Output of a DFT surrogate for real and hypothetical materials (not calculations)

When β-In0.25Ga1.75O3/β-Al0.75Ga1.25O3 on β-Al1.5In0.5O3(010) is calculated with an ML model of a dielectric-dependent hybrid + spin-orbit coupling (remark: this method failed a lab check), the valence band step from β-Al0.75Ga1.25O3 to β-In0.25Ga1.75O3 is -0.1 eV.

When ZrTaSi (I4/mmm) is calculated with ML-GGA-PBEsol, the electron-phonon resistivity at 300 K is 18 μΩ-cm.

We ran ML-r²SCAN on tetragonal LaFe9Si4 (lanthanum iron silicide) (#140) and found that its free-carrier plasma frequency is 2.6 eV.

We ran ML-r²SCAN on BaB2C2 (I4/mcm) and found that its electron effective mass is 0.4 m_e.

We ran ML-HSE06 + spin-orbit coupling on a GaAsSb (Sb fraction 0.5625)/InAsP (P fraction 0.625) heterostructure grown on In0.5625Al0.4375As(001) (remark: this method failed a lab check) and found that its conduction band step from GaAs0.4375Sb0.5625 to InAs0.375P0.625 is -0.3 eV.

We ran ML-HSE06 + spin-orbit coupling on a MgTe/MnSe heterostructure grown on InP(001) (remark: this method failed a lab check) and found that its valence band step from MnSe to MgTe is 0.4 eV.

When tetragonal FeAlSi (iron aluminum silicide) (#107) is calculated with ML-r2SCAN, quasi-harmonic to first order, the direction-averaged linear expansion coefficient α_L(300 K) computed with the r2SCAN functional is 10 ppm/°C.

When Sr5Ta2O12 (C2/m) is calculated with ML-r2SCAN and HSE06, the ion-clamped dielectric constant is 3.4.

We ran ML-r²SCAN on a film of Zr3Ta on HfO2 (remark: a learned potential made the glass; this method failed a lab check) and found that its Φ_m,eff is 3.5 eV.

When a-Y–Zr–Cu–B (48 at.% Y, 23 at.% Zr, 18 at.% Cu and 11 at.% B) is calculated with ML-r²SCAN (remark: a learned potential made the glass; the modulus is about 15% above a fully relaxed glass's), the Young's modulus E is 49 GPa.

When tetragonal Sc2S (scandium sulfide) (#139) is calculated with ML-r²SCAN, the estimated band gap E_g is 0.0 eV.

We ran ML-HSE on Sr2Mg2Si3GeN8 (C2/c) and found that its estimated band gap E_g is 4.3 eV.

When orthorhombic Mg2BiVO6 (magnesium bismuth vanadium oxide) (#36) is calculated with ML-r²SCAN (remark: without LO-TO splitting), the highest optical phonon frequency at Γ is 911 cm-1.

When rhombohedral Ba-Rh-Ag-Au compound Ba6RhAgAu2 (#146) is calculated with ML-r²SCAN, the formation energy per atom is -0.4 eV atom⁻¹.

When a (100)-oriented surface of monoclinic potassium copper phosphate (#4) is calculated with ML-r²SCAN, the ionization potential is 5.2 eV.

When tetragonal V3Al2Ca6As2O20 (#139) is calculated with ML-r2SCAN+U, the estimated band gap E_g is 0.4 eV.